Approximate values from a learned model.

[ML-r2SCAN] Sr6In2Si4Ru3Rh3 (R3m): shear modulus of elasticity = 31 GPa
[ML-r2SCAN+rVV10] BaAg2SiTe2S2 (No. 42): shear modulus of elasticity = 17 GPa
[ML-r2SCAN] SrNiGe (No. 62): shear modulus of elasticity = 28 GPa
[ML-r2SCAN] Sc3CrC2N2 (No. 194): shear modulus of elasticity = 154 GPa
[ML-r2SCAN] Rb2Au3 (No. 139): shear modulus of elasticity = 13 GPa
[ML-r2SCAN] Zn3SiO4F2 (No. 62): shear modulus of elasticity = 45 GPa
[ML-r2SCAN] Al4CuGa (F-43m): shear modulus of elasticity = 26 GPa
[ML-r2SCAN] Au6SiBi2 (No. 123): shear modulus of elasticity = 15 GPa